crystal, functional, remark, electron barrier from the first layer into the second [eV]
"junction between ZnCdSe (Zn fraction 0.1875) and MgSTe (Te fraction 0.375), strained to ZnTe (001)", ML-HSE06+SOC, this method failed a lab check, 1.4
In0.8125Al0.1875As/In0.375Al0.625As0.8125Sb0.1875 on GaSb(001), ML-HSE06+SOC, this method failed a lab check, 0.5
"junction between HgZnTe (Hg fraction 0.125) and CdSe, strained to ZnTe (001)", ML-HSE06+SOC, this method failed a lab check, -1.1
"junction between InGaSb (In fraction 0.875) and InSb, strained to In0.8125Al0.1875Sb (001)", ML-HSE06+SOC, this method failed a lab check, 0.1
In0.0625Al0.9375As0.0625P0.9375/Al0.125Ga0.875P on Al0.625Ga0.375P(001), ML-HSE06+SOC, this method failed a lab check, 0.5
"junction between In0.1875Al0.8125As0.375Sb0.625 and InP, strained to AlP0.1875Sb0.8125 (110)", ML-HSE06+SOC, this method failed a lab check, -0.9
"junction between In0.3125Al0.6875As0.375Sb0.625 and HgZnTe (Hg fraction 0.1875), strained to InAs (110)", ML-HSE06+SOC, this method failed a lab check, 0.0
"junction between AlAsP (P fraction 0.4375) and Ge, strained to Si0.75Ge0.25 (110)", ML-HSE06+SOC, this method failed a lab check, 0.2